FePd6Al5 [Cmmm], (010) facet; an ML model of the study of adsorption in HSE06 (starting from r2SCAN's structures); DFT-HSE06 adsorption energy of atomic carbon: 3.68 eV
TiPdTe [F-43m], (110) facet; an ML model of the study of adsorption in HSE06 (starting from r2SCAN's structures); DFT-HSE06 adsorption energy of atomic hydrogen: -0.45 eV
Ti2NbZn [Cmcm], (110) surface; ML-RPBE; C adsorption energy (RPBE): 0.60 eV
YPt2Si2 [P4/nmm], (100) facet; an ML model of the study of adsorption in HSE06 (starting from r2SCAN's structures); DFT-HSE06 adsorption energy of atomic nitrogen: -1.03 eV